Surrogate-model predictions

P on the Sb site paired with interstitial Cu in zinc-blende GaSb [F-43m] was studied in estimated HSE06, where its stabilization energy of the pair in P_Sb(0) + Cu_i(+1) → P_Sb–Cu_i(+1) equals 0.09 eV. Within ML-estimated HSE06, interstitial chromium paired with a fluorine atom at an interstitial site in β-Ga2O3 is found to have a charge-conserving binding energy for Cr_i(0) + F_i(-1) → Cr_i–F_i(-1) of 0.42 eV.